Calculated results with some random noise added

{"compound": "zinc-blende SiGe", "system": "boron replacing a germanium atom next to a B_Ge substitution, an ordered alloy", "method": "approximate HSE06", "binding energy (positive if they attract) (between neutral defects) [eV]": -0.15}
{"compound": "monoclinic HfO2", "space_group": "P21/c", "system": "nearest-neighbour pair of one H atom in an interstitial position and Ta on the Hf sublattice", "method": "approximate HSE06", "binding energy of the complex formed via Ta_Hf(-1) + H_i(-1) → Ta_Hf–H_i(-2) [eV]": -0.34}
{"compound": "hafnon, HfSiO4", "system": "nitrogen atom occupying an oxygen site next to a phosphorus atom occupying a silicon site", "method": "approximate HSE06", "stabilization energy of the pair in N_O(-1) + P_Si(-1) → N_O–P_Si(-2) [eV]": 0.15}
{"compound": "wurtzite GaN", "space_group": "P63mc", "system": "Fe on the Ga site next to a S_N substitution", "method": "approximate HSE06", "neutral binding energy [eV]": 0.97}
{"compound": "alpha-quartz SiO2", "space_group": "P3221", "system": "nearest-neighbor pair of interstitial Na and substitutional Mg on the Si sublattice", "method": "approximate HSE06", "remark": "the host may rearrange around Mg_Si(0)", "binding energy (positive if they attract) (between neutral defects) [eV]": 6.52}
{"compound": "germanium", "system": "N-on-Ge substitution adjacent to a single Sn atom replacing Ge", "method": "approximate HSE06", "binding energy (positive if they attract) (between neutral defects) [eV]": 0.09}
{"compound": "baddeleyite (ZrO2)", "system": "Ti_Zr substitutional defect immediately neighbouring the O interstitial", "method": "approximate HSE06", "remark": "the host may rearrange around Ti_Zr–O_i(-3)", "pair binding energy at total charge -3 [eV]": -0.07}
{"compound": "β-Si3N4", "system": "nearest-neighbor pair of C substituting for Si and substitutional B on the Si sublattice", "method": "approximate HSE06", "remark": "some electrons of B_Si–C_Si(-4) may be the host's own; B_Si–C_Si(-4) may not be converged; C_Si(-4) can rearrange into a lower defect; some electrons of C_Si(-4) may be the host's own; C_Si(-4) may not be converged", "equilibrium binding energy at the conduction band's bottom [eV]": -1.14}